Estimates, from a fitted model

For each compound: ML-estimated elastic constant C12 [gigapascals]; ML-estimated bulk modulus [GPa]
Pb21H14Br16O20, 27.4 27.1
Al0.8Co6.32W0.22Cd0.66, 122 169
CdIr2O4, 174 200
YCo2Cu3B2N10, 102 105
Ag0.95Au0.05, 92 108
CsMg2F5, 27.3 45.2
GeGaPt, 107 142
LiCdF3, 48.1 69
AsMo, 120 178
SO, 6.0 9.1
AlFeAg2, 96 111
Zr0.4Te0.6I2.87, 6.0 10.6
Ho3Cu2Pd6, 101 126
HfSnO3, 64 32.3
Ca9Cu9BiSbO18, 61 94
Li3Ga, 18.8 26.9
AlZn2 (No. 194), 56 80
Cr0.85Fe0.15, 93 181
Dy2Zr2O7, 105 169
Pt3.2Si0.8, 218 247
Pr0.6La0.4, 21.7 28.6
Sc3Ga5O12, 131 191
V3Sb7, 27.9 80
Ni0.8Pd0.2, 148 183
ZnPdO3, 146 174
AlCu2Si (Fm-3m), 105 121
In7Mo3, 73 101
Co0.52Al0.48 (Fm-3m), 108 164
Ga0.85In0.15AsO4, 25.0 42.1
GeC, 114 198
Rh0.6Li0.4 (No. 225), 99 134
SnAl2O4, 52 69